{"formula": "Sr₂La₃Ta₂BiO₁₃", "sg": "Imm2, #44", "case": "at 300 K", "xc": "ML-r²SCAN", "median lifetime of heat-carrying phonons [ps]": 3.7}
{"formula": "ZnMoSe3F2", "sg": "P21/m", "case": "at 300 K", "xc": "ML-r²SCAN", "median lifetime of heat-carrying phonons [ps]": 10}
{"formula": "BaGaSiH", "sg": "P3m1", "case": "at 300 K", "xc": "ML-r²SCAN", "median lifetime of heat-carrying phonons [ps]": 22}
{"formula": "CaMnS₃", "sg": "R3̄, #148", "case": "at 300 K", "xc": "ML-r2SCAN+U", "median lifetime of heat-carrying phonons [ps]": 7}
{"formula": "Ag₂MgSnTe₄", "sg": "I4̄2m, #121", "case": "at 300 K", "xc": "ML-r2SCAN+rVV10", "median lifetime of heat-carrying phonons [ps]": 14}
{"formula": "Ga₂CO", "sg": "Pna2₁, #33", "case": "at 300 K", "xc": "ML-r²SCAN", "median lifetime of heat-carrying phonons [ps]": 36}
{"formula": "CaCoF₄", "sg": "I4₁/a, #88", "case": "at 300 K", "xc": "ML-r2SCAN+U", "median lifetime of heat-carrying phonons [ps]": 1.3}
{"formula": "Ca₂Ni(SO₃)₃", "sg": "P1̄, #2", "case": "at 300 K", "xc": "ML-r2SCAN+U", "median lifetime of heat-carrying phonons [ps]": 3.3}